{"formula": "amorphous TiO2-doped SiO2 (4 mol% TiO2)", "xc": "ML-r²SCAN", "remark": "a learned potential made the glass", "formation energy [eV/atom]": -2.9}
{"formula": "a-Ga5Ge35Se24S36", "xc": "ML-r2SCAN+D3", "remark": "a learned potential made the glass", "formation energy [eV/atom]": -0.3}
{"formula": "a-Ga15Si4Te66S15", "xc": "ML-r2SCAN+D3", "remark": "a learned potential made the glass", "formation energy [eV/atom]": -0.2}
{"formula": "a-Si0.49Al0.43Sr0.08O1.508N0.131", "xc": "ML-r²SCAN", "remark": "a learned potential made the glass", "formation energy [eV/atom]": -2.9}
{"formula": "a-(MgO)0.689(SiO2)0.219(Ta2O5)0.049(Al2O3)0.044", "xc": "ML-r²SCAN", "remark": "a learned potential made the glass", "formation energy [eV/atom]": -2.9}
{"formula": "a-Si18As5Sb13Te64", "xc": "ML-r2SCAN+D3", "remark": "a learned potential made the glass", "formation energy [eV/atom]": 0.0}
{"formula": "a-Si10As52Te18Se20", "xc": "ML-r2SCAN+D3", "remark": "a learned potential made the glass", "formation energy [eV/atom]": 0.0}
{"formula": "amorphous Si98Ta2 oxide", "xc": "ML-r²SCAN", "remark": "a learned potential made the glass", "formation energy [eV/atom]": -2.9}
{"formula": "amorphous Mg74Si26 oxide", "xc": "ML-r²SCAN", "remark": "a learned potential made the glass", "formation energy [eV/atom]": -2.9}
{"formula": "amorphous As21Ga7Si11Se61", "xc": "ML-r2SCAN+D3", "remark": "a learned potential made the glass", "formation energy [eV/atom]": -0.2}
{"formula": "a-(SiO2)0.667(Ta2O5)0.17(TiO2)0.164", "xc": "ML-r²SCAN", "remark": "a learned potential made the glass", "formation energy [eV/atom]": -2.9}
{"formula": "a-Si23As40Te12Se25", "xc": "ML-r2SCAN+D3", "remark": "a learned potential made the glass", "formation energy [eV/atom]": -0.1}
{"formula": "amorphous Ge11Si17Sb9Se35S28", "xc": "ML-r2SCAN+D3", "remark": "a learned potential made the glass", "formation energy [eV/atom]": -0.4}
{"formula": "a-Sb18Se82", "xc": "ML-r2SCAN+D3", "remark": "a learned potential made the glass", "formation energy [eV/atom]": 0.0}
{"formula": "a-(Al2O3)0.333(MgO)0.347(TiO2)0.213(SiO2)0.107", "xc": "ML-r²SCAN", "remark": "a learned potential made the glass", "formation energy [eV/atom]": -3.1}
{"formula": "a-Ge24As35Se7S34", "xc": "ML-r2SCAN+D3", "remark": "a learned potential made the glass", "formation energy [eV/atom]": -0.1}